Estimates, from a fitted model

compound | ML-estimated bandgap [electron volts]
CdNa6Te4: 2.42
Ag2In2S6Si: 2.41
Ti0.94Al0.06O2: 3.27
Li14Cr2N8O0.96S0.04 (P-3, No. 147): 2.12
Ba2O2Sb2Se3: 1.74
LiCl0.96I0.04: 8.52
Bi2K3O24Se6Ta3: 3.79
O6PdSb2: 1.55
BaZnGeS4: 3.55
Zn2Si2As3P: 1.86
CsGd0.99Sm0.01SiS4: 3.87
Li0.2ZnCu1.8SnS4 (I-4, No. 82): 1.47
Cu3GeLiTe4: 0.78
As2NiO7Sr: 3.64
MgNd2O6Zr: 5.13
Ag6Hg3As4S12: 2.05